These calculated values have been blurred a little, so none is exact

ZrSiO4 [I41/amd], N on O's site next to Y on Zr's site; approximate HSE06 hybrid DFT (remark: N_O–Y_Zr(+4) may not be converged; the host may rearrange around N_O–Y_Zr(+1); the host may rearrange around N_O–Y_Zr(+4)); transition level below conduction band (+4/+1): 5.1 eV